Provenance: each value below was estimated by a machine-learned model emulating the named method, and none was calculated or measured. Some random noise has been added.

Turning to N occupying one Si site where V2B3 meets Si(001) (remark: an idealized interface), the estimated r2SCAN segregation energy (final minus initial energy as the dopant leaves the semiconductor interior for the best interface site) amounts to -3.5 eV.
Turning to one P atom in place of a host Ge atom located at the Ge(111)/Hf3Si2 boundary (remark: an idealized interface), the estimated r2SCAN segregation energy (dopant energy at the best interface site minus that inside the semiconductor) amounts to -1.71 eV.
For the solute segregation energy (energy with the dopant at its preferred interface site less that with it in the semiconductor) of the Re/Ge(110) interface with the In-on-Ge substitution (remark: an idealized interface), estimated r2SCAN yields -0.8 eV.
The estimated r2SCAN number for the segregation energy (dopant energy at the best interface site minus that inside the semiconductor) of Sb substituting for Si at the junction of V3Ge (relaxed from COD 1538974) and SiGe(110) (remark: an idealized interface) is -1.2 eV.
For an interface between Yb3Ge5 (AlB2 type with ordered vacancies) and Si(111) containing interstitial Au (remark: an idealized interface), we find the estimated r2SCAN segregation energy (final minus initial energy as the dopant leaves the semiconductor interior for the best interface site) to be -1.73 eV.
Method: estimated r2SCAN; property: segregation energy per atom (most stable interface position minus a position inside the semiconductor); structure: an interstitial Pt atom located at the Si(111)/PtGe boundary (remark: an idealized interface); value: -1.3 eV.
In the estimated r2SCAN description of the W interstitial at the interface that Si(110) forms with PdGa5 (relaxed from COD 1522867) (remark: an idealized interface), the interfacial segregation energy (energy at the preferred interface site, taking the semiconductor interior as zero) is -2.4 eV.
With exchange and correlation described by estimated r2SCAN, the segregation energy per atom (most stable interface position minus a position inside the semiconductor) for P at a site normally held by Si at the interface of Si(001) with an overlayer of amorphous Hf0.5Zr0.5O1.45N0.36 (remark: an idealized interface; a learned potential made the glass) is about -1.12 eV.
The estimated r2SCAN value of the dopant segregation energy (best interface site relative to the semiconductor interior, negative if the interface is preferred) for interstitial vanadium at the interface of Ge(110) with an overlayer of RhTe2 (relaxed from COD 1538719) (remark: an idealized interface) is -3.2 eV.
Note that the estimated r2SCAN minimum segregation energy (interface minus semiconductor interior, at the most favourable site) for an interstitial Hf atom in the interfacial region of V4As3/Si(111) (remark: an idealized interface) is -2.2 eV.
Property: dopant segregation energy (positive if the dopant prefers the semiconductor interior to every interface site); system: interstitial S at the interface of amorphous Lu0.8Ti0.2O1.6 on Si(001) (remark: an idealized interface; a learned potential made the glass); estimated r2SCAN value: -1.89 eV.
System: P on the Ge sublattice in the interfacial region of NiSi/Ge(001) (remark: an idealized interface); functional: estimated r2SCAN; segregation energy (dopant energy at the best interface site minus that inside the semiconductor): about -1.57 eV.
Our estimated r2SCAN estimate of the dopant segregation energy (positive if the dopant prefers the semiconductor interior to every interface site) for an interface between Ta3Sn and Si(110) containing interstitial Ru (remark: an idealized interface) is -3.36 eV.
